Estimates, from a fitted model

Columns: ML-estimated formation energy [eV/atom]; ML-estimated thermal conductivity [W/(m K)]; ML-estimated linear expansion coefficient [10⁻⁶/K]; ML-estimated maximum zone-centre phonon frequency [cm-1]
ZnHfO3 (R-3c): -3.0 4.46 7.5 725
Al2Gd3: -0.43 5.4 13 237
Y3BiO6: -3.2 2.07 11 646
YbO2 (ytterbium dioxide): -3.2 5.8 11 635
TlSm3O6: -3.0 2.65 10 573
SrZn2S3: -1.5 1.91 13 347
Ta6Li4Ge5O27: -2.6 2.66 6.3 1004
HgCeO3: -2.4 2.59 9 616
Ce2BaO4: -3.6 1.77 11 509
Sb3N5: 0.45 11.4 12 918
Ca2AsCl: -1.9 2.84 22 240
AuBr3F6: -0.9 1.04 32 602
SbSe4Sb3: -0.23 1.03 18 199
FeNiCu (I4mm): -0.01 92 14 286
Zn2LiO2: -1.7 8.2 13 566
FeCrNd3Se7: -1.5 1.01 11 268
IrB (iridium monoboride): -0.23 35.4 6.9 591
Fe2Sc3Si3: -0.76 6.0 12 400
SrSi3: -0.29 10.3 14 414
AuTlI4: -0.29 0.452 32 175
Ba4SiN4: -1.0 1.18 14 894
Mn3Sb2: -0.16 2.77 26 210
SmHO2: -2.8 2.83 12 2267
Rb3As5O14: -1.7 2.56 12 997